Keep in mind that the ML-estimated E_g of Ga$_{0.03}$TePb$_{0.97}$ is 0.45 electronvolts.
The ML-estimated direct gap of WS$_{1.3}$Se$_{0.7}$ is roughly 1.9 electron volts.
# ML-estimated Young modulus of Sc1.01Yb0.99Si2O7 (C2/m): 210 GPa
Update: La$_2$PF$_2$ ML-estimated volume per atom is 20 Å³.
Take the ML-estimated highest phonon frequency of MnCoN to be 663 cm⁻¹.
The ML-estimated thermal conductivity of TeIF3 is 1.2 W/(m K).
The ML-estimated enthalpy of formation characteristic of CsGaH$_4$ is -0.25 eV per atom.
If I recall correctly, SrAsSe$_3$ has an ML-estimated thermal conductivity of 0.00453 W/(cm K).
Room-temperature ML-estimated volume per atom V₀ of Rb$_{0.9}$Tl$_{0.1}$Br: 40.0 Å³
The ML-estimated bulk modulus associated with B$_4$As$_2$P is 147 GPa.
Per our discussion, Ag6Hg3As4S12 has an ML-estimated Debye temperature Θ_D of 167 K.
RT ML-estimated electron effective mass of Cd$_{1.45}$In$_{1.1}$Sn$_{0.36}$Ge$_{0.09}$O$_4$: 0.31 m₀
Sample: Bi$_{0.98}$Y$_{0.02}$FeO$_3$. Known ML-estimated band gap: 1.90 eV.
Here we consider Rb$_2$ZrBr$_6$ (Fm-3m), which has an ML-estimated band gap of 3.51 eV.
Does anyone have the ML-estimated band gap of YScAlPO$_7$ handy?
It's 6.18 electron volts.
What's the ML-estimated band gap energy of La$_2$ZrMgO$_6$? It's 5.14 eV.